Estimated by a model fitted to DFT

Compound & Space group & Case & Method & Remark & Transition level below conduction band (+5/+4) [eV] \\
\hline
bixbyite In2O3 & Ia-3 & N on O's site next to Se on O's site & ML-DFT-HSE06 & shallow levels aren't counted & 2.17 \\